Estimates, from a fitted model

For each compound: ML-estimated thermal conductivity [W/(m K)]; ML-estimated Hill shear modulus [GPa]; ML-estimated energy of formation [eV per atom]
TlNi$_2$S$_{0.08}$Se$_{1.92}$ is 10.5 18.7 -0.30
Ca4ErFe3O10 is 3.84 58 -2.8
Y$_{0.08}$La$_{1.92}$NiO$_{4.13}$ is 2.50 66 -3.0
Zn$_2$Si is 8.5 51 -0.06
Gd$_{2.97}$Pb$_{0.03}$Fe$_5$O$_{12}$ is 4.43 70 -2.5
Na$_2$CsBr$_3$ (Pnma) is 0.75 8.5 -1.9
SrCuSn is 20.5 27.3 -0.42
Na$_7$Ti$_3$AlW$_2$O$_{17}$ is 1.61 40.1 -2.6
Hf0.8Sc0.2O1.9 is 2.89 99 -3.9
Sr3CoO4 is 2.77 52 -2.6
AsSe$_3$N$_2$F$_{15}$ is 0.79 6.8 -1.6
KIn$_2$NaSe$_4$ is 1.19 15.3 -1.0
LiY$_{0.09}$Lu$_{0.91}$F$_4$ is 4.09 35.5 -4.0
Sm$_{1.99}$Ni$_{0.01}$O$_3$ is 3.30 56 -3.8
Li$_2$LuScF$_8$ is 3.89 35.9 -4.0
EuCd2Bi2 is 1.64 16.6 -0.45